Estimated by a model fitted to DFT

When cubic HgF₂(110) on top of tetragonal MnF₂(110) is calculated with ML-predicted r²SCAN+rVV10, the work of separation per unit area is 0.83 J/m2. When cubic Cu(100) on top of cubic SrTl(100) is calculated with ML-predicted r²SCAN+rVV10, the work of separation per unit area is 2.03 J/m2. When TaN(10-10) (P-6m2) on top of rhombohedral Zn₂SiO₄(21-31) is calculated with ML-predicted r²SCAN+rVV10 (remark: this method failed a lab check: work of separation), the work of separation per unit area is 1.03 J/m2. We ran ML-predicted r²SCAN+rVV10 on cubic Pd(100) on top of rhombohedral Ni₃Se₂(11-20) and found that its work of separation per unit area is 3.17 J/m2.